MoZr gate on ZrO₂ | ML-DFT-r2SCAN (remark: a learned potential made the glass; this method failed a lab check) | effective work function 3.8 eV
Zn₇C₆ in P3m1 | ML-DFT-r2SCAN | formation energy 0.1 eV/atom
LiPdBr₄O₁₂ in P-1 | ML-r2SCAN+rVV10 | mean electron effective mass 10 m_e
PtTi₉Sc₈B₃₆ in R-3m, (01-15) slab | ML-DFT-r2SCAN | surface energy 3.1 J/m2
SbCoCr₁₄ in Cmmm | ML-DFT-r2SCAN | estimated band gap 0.0 eV
Fdd2 PdF4(110) on Fm-3m NaF(100) | ML-r2SCAN+rVV10 with HSE06 band edges | valence offset (film less substrate) -0.5 eV
Sr3Zn9Cu2Pd4 in R3m | ML-DFT-r2SCAN | shear modulus 24 GPa
Ca₃C₃Br₂ in Cmcm, (010) slab, from the bulk band edges | ML-DFT-r2SCAN | ionization energy 4.7 eV
KCuFe2Se4·H2O in P41 | ML-DFT-r2SCAN (remark: without LO-TO splitting) | highest zone-center phonon frequency 2955 cm-1
AgTiSc in P4/nmm | ML-DFT-r2SCAN | bulk modulus 89 GPa
amorphous Mo85Cu15 | ML-DFT-r2SCAN (remark: a learned potential made the glass) | density 9.8 g/cm³
monolayer Bi2Te3 on Sn(101) | ML-r2SCAN+rVV10 | unrelaxed work of separation 0.4 J/m²
Ti6In2N in P4/mmm, (110) surface | ML-DFT-PBEsol | work function 3.8 eV
Ga₂InSc₈ in Immm | ML-DFT-r2SCAN | estimated band gap 0.0 eV
Ba2Pt2In in C2/c, In and Pt on each other's sites, charge: 0 | ML-DFT-r2SCAN | energy to exchange two nearby atoms 1.3 eV
Rh₆Pt₁₀Ru₂Ir₅Ta₉ in P2₁/m | ML-DFT-r2SCAN | plasma frequency 3.0 eV
AlBr(110) [F-43m] with an Al(110) [Fm-3m] overlayer | ML-r2SCAN+rVV10 (remark: this method failed a lab check) | work of separation 0.5 J/m²
W₂Ag₄CrCaO₁₁ in P-1, F at the O position, growth conditions giving the lowest defect formation energy | ML-r2SCAN with HSE06 band edges (remark: further charges may be stable) | formation energy with Fermi level in mid gap 0.5 eV
Ge in Cu at 450 K | ML-DFT-r2SCAN | free energy of segregation to grain boundaries -0.4 eV
Mn3Co4SiRh6O20 in R3 | ML-r2SCAN+U | estimated band gap 1.4 eV
Ni₉Ca₂La in R-3m | ML-DFT-r2SCAN | formation energy -0.2 eV/atom
Sn impurity in Cu at T = 400 K | ML-DFT-r2SCAN | free energy of segregation to grain boundaries -0.6 eV
Ti₄Cr₃Co₈B₄Rh₈ in P4mm | ML-DFT-r2SCAN | bulk modulus 224 GPa
Ru₄VTa₅ in C2/m | ML-DFT-r2SCAN | plasma frequency 3.4 eV